Estimated by a model fitted to DFT

Compound; Functional; Remark; Result
Cmcm TiSi2(010) on Pnma PtSi(011); surrogate r2SCAN+rVV10; -; work of separation per unit area 2.89 J m-2
cubic NiMnSb (100) on rhombohedral KNdS2 (0001); surrogate r2SCAN+rVV10; this method failed a lab check: work of separation; work of separation per unit area 0.4 J m-2
rhombohedral Ti2O3 (01-12) on cubic LaAlO3 (100); surrogate r2SCAN+rVV10; this method failed a lab check: work of separation; work of separation per unit area 2.71 J m-2
hexagonal CaIn2P2 (0001) on trigonal MgO2H2 (0001); surrogate r2SCAN+rVV10; -; work of separation per unit area 0.26 J m-2
TaN (10-11) [P-62m] on cubic AlP (110); surrogate r2SCAN+rVV10; this method failed a lab check: work of separation; work of separation per unit area 2.12 J m-2
Pt-terminated PtCoO2 (0001) (delafossite type) covered by Ba (110); surrogate r2SCAN+rVV10; this method has passed no lab check, and failed one on pairs that react; interface separation energy 3.51 J m-2
Fm-3m Co2FeAl(110) on Pnma SrHfO3(010); surrogate r2SCAN+rVV10; this method failed a lab check: work of separation; work of separation per unit area 1.29 J m-2
CrB-type TaB (111) on monoclinic TaTe2 (20-1); surrogate r2SCAN+rVV10; -; work of separation per unit area 1.2 J m-2
rhombohedral B13C2 (01-15) on cubic GaP (110); surrogate r2SCAN+rVV10; this method failed a lab check: work of separation; work of separation per unit area 2.01 J m-2
fcc Ac (111) on B2 TbMg (111); surrogate r2SCAN+rVV10; -; work of separation per unit area 1.59 J m-2
hexagonal Ti (10-11) on cubic TaIr3 (100); surrogate r2SCAN+rVV10; -; work of separation per unit area 6.73 J m-2
cubic LaRu2 (111) on cubic ZrO2 (111); surrogate r2SCAN+rVV10; this method failed a lab check: work of separation; work of separation per unit area 1.42 J m-2
cubic Ir (100) on tetragonal BaSrTi2O6 (100) [perovskite (110)]; surrogate r2SCAN+rVV10; this method failed a lab check: work of separation; work of separation per unit area 1.7 J m-2
orthorhombic PbCl2 (100) on tetragonal FeF2 (001); surrogate r2SCAN+rVV10; -; work of separation per unit area 0.66 J m-2
cubic BaF2 (110) on tetragonal MgH2 (100); surrogate r2SCAN+rVV10; -; work of separation per unit area 0.74 J m-2
I4/mmm NbGa3(001) on P21/c LaTaO4(100); surrogate r2SCAN+rVV10; this method failed a lab check: work of separation; work of separation per unit area 1.03 J m-2